- SrCr2Te4 (space group #74): ML-r2SCAN+rVV10 ΔHf -0.81 eV per atom
- AlAsP (P fraction 0.1875)/Al0.25Ga0.75As0.0625P0.9375 heterojunction, (001) orientation, at the in-plane lattice constant of GaP: ML-HSE06 + SOC (remark: this method failed a lab check) valence band offset ΔEv (positive if lower in Al0.25Ga0.75As0.0625P0.9375) 0.10 eV
- Ag2CdSiTe4 (space group I-42m), P on Si's site: ML-r2SCAN+rVV10 with HSE06 band edges (remark: further charges may be stable) (+1/0) donor level above the valence band 0.59 eV
- crystalline Ta3Ru on amorphous HfO2 with 2 O/nm² between them: ML-r²SCAN (remark: a learned potential made the glass) ideal work of separation with unrelaxed surfaces 3.35 J m-2